Surrogate-model predictions

| Formula | Theory | Work of separation [J/m²] |
|---|---|---|
| cubic BaF2(110) on top of trigonal Te(10-10) | ML-estimated r2SCAN+rVV10 | 0.35 |
| tetragonal Fe2B(211) on top of rhombohedral Y2C(10-14) | ML-estimated r2SCAN+rVV10 | 3.14 |